Neural-network predictions for possibly hypothetical materials.

BaSnO3/K0.5Ag0.5TaO3 heterojunction, strained to K0.5Ag0.5TaO3 (001); an ML model of a dielectric-dependent hybrid + spin-orbit coupling (remark: this method failed a lab check); barrier height for holes going from BaSnO3 to K0.5Ag0.5TaO3: -0.66 eV
SrTiO3/NaTaO3 heterojunction, strained to KTaO3 (001); an ML model of a dielectric-dependent hybrid + spin-orbit coupling (remark: this method failed a lab check); barrier height for holes going from SrTiO3 to NaTaO3: 0.42 eV